Rough figures, taken from calculations and perturbed at random

Formula  Symmetry  Case  Theory  Remark  Result
bixbyite In2O3  Ia-3  Mg on the In site paired with substitutional Mg on the In sublattice  approximate HSE06  the host may rearrange around Mg_In–Mg_In(+1)  transition level above valence band (+1/0) 0.82 eV
monoclinic HfO2  -  single Sc atom replacing Hf as a nearest neighbour of Sr on the Hf sublattice  approximate HSE06  the host may rearrange around Sc_Hf–Sr_Hf(0); the host may rearrange around Sr_Hf(0)  binding energy (positive if they attract) (between neutral defects) 0.91 eV
bixbyite Y2O3  -  nearest-neighbor pair of a H atom at an interstitial site and a vacant O site  approximate HSE06  the atom fills the vacancy  CBM-referenced depth of ε(+1/-1) 1.09 eV
ZnO  -  interstitial Au, q = +1, wurtzite  approximate HSE06  -  rate-limiting migration barrier (in all three dimensions) 1.02 eV
wurtzite GaN  P63mc  Ca_Ga-Ca_Ga pair  approximate HSE06  the host may rearrange around Ca_Ga–Ca_Ga(+1)  binding energy (positive if they attract) (Ca_Ga(0) + Ca_Ga(+1) → Ca_Ga–Ca_Ga(+1)) 0.64 eV
rutile SnO2  -  Nb on the Sn sublattice paired with Zn at a site normally held by Sn at nearest-neighbour distance  approximate HSE06  -  pair binding energy at total charge +1 0.41 eV
Y3Al5O12  Ia-3d  interstitial potassium diffusion, garnet, charge +1  approximate r2SCAN  1 of the search's elastic bands or relaxations gave no result, which could hide a lower path  migration barrier (in all three dimensions) 1.37 eV
Hf0.5Zr0.5O2 in hafnia's polar orthorhombic form, with Hf and Zr in alternate (001) planes  -  Ta on Hf's site next to a vacancy of O  approximate HSE06  -  location of ε(+3/+1) above the valence band edge 3.19 eV
Ni  -  Co_Ni–V_Ni pair, fcc  approximate r2SCAN  -  migration barrier (in all three dimensions) 1.35 eV
β-SiC  -  complex of B replacing a C atom and a H interstitial  approximate HSE06  -  transition level above valence band (+1/0) 0.51 eV
diamond  -  O_C-Sn_C complex  approximate HSE06  -  binding energy of the pair in charge state 0 4 eV
Si-I  -  complex of Pt at a Si site and a Si vacancy  approximate HSE06  -  charge-neutral pair binding energy 2.88 eV
cuprite Cu2O  -  Mg on Cu's site next to interstitial H  approximate HSE06  the host may rearrange around Mg_Cu–H_i(0); the host may rearrange around H_i(-1)  binding energy (positive if they attract) (Mg_Cu(+1) + H_i(-1) → Mg_Cu–H_i(0)) 2.01 eV
monoclinic ZrO2  -  B atom at an interstitial site in charge state +3  approximate HSE06  -  diffusion barrier (along [0 0 1]) 0.74 eV
CuAu-I ordered InGaAs2  P-4m2  1NN complex of one Si atom in place of a host In atom with a vacant As site, an ordered alloy  approximate HSE06  the host may rearrange around Si_In–v_As(0)  binding energy (positive if they attract) (between neutral defects) -0.19 eV
wurtzite AlN  P63mc  C_N-V_N complex  approximate HSE06  -  binding energy of the +1 complex -0.02 eV